Approximate values from a learned model for real and hypothetical materials (not simulated directly)

We ran ML-r2SCAN+rVV10 on amorphous Mo80B15Pb5 oxide (remark: a learned potential made the glass) and found that its Young's modulus (Y) is 39 GPa.
When C_i in CSi in P3m1 is calculated with ML-r2SCAN with HSE06 band edges (remark: further charges may be stable), the donor level (0/+1) above Ev is 1.6 eV.
We ran ML-DFT-r2SCAN on the (110) Al2OY6 surface in Fm-3m and found that its work function Φ is 3.0 eV.
We ran ML-DFT-r2SCAN on the (111) Er2Na2O20SrV6 surface in P4/nbm (from the bulk band edges) (remark: 4f levels left out) and found that its ionization potential (IP) is 7.5 eV.
We ran ML-DFT-r2SCAN on a dilute Ca solute in bcc W and found that its dissolution energy from the elemental solute is 3.9 eV.
We ran ML-DFT-r2SCAN on the (02-21) B6O surface in R-3m and found that its specific surface energy is 3.1 J m-2.
We ran ML-r2SCAN with HSE06's shift on a-Ta2O5-ZrO2-Nb2O5 (34.7 mol% ZrO2 and 6.6 mol% Nb2O5, balance Ta2O5) (remark: a learned potential made the glass; this method failed a lab check) and found that its predicted Tauc gap energy ET is 4.6 eV.
We ran ML-DFT-HSE06 on O7SnTiW in R-3m (remark: without LO-TO splitting) and found that its highest optical phonon frequency at Γ is 982 cm^-1.
We ran ML-r2SCAN with HSE06 band edges on O vacancy in RbAlGeO4 in Pna21 (in the growth that favours it most) (remark: further charges may be stable) and found that its energy of defect formation with the Fermi level at the gap centre is 1.0 eV.
We ran ML-r2SCAN+rVV10 on the cubic SrCl2(111)/tetragonal CuInS2(101) interface (remark: this method failed a lab check) and found that its separation work is 0.4 J m-2.
When F8HgIrNa2 in P1 is calculated with ML-DFT-r2SCAN, the predicted band gap Eg is 0.6 eV.
We ran ML-r2SCAN+rVV10 on the (10-11) NbPr2Se3 surface in P-3m1 and found that its work function Φ is 3.0 eV.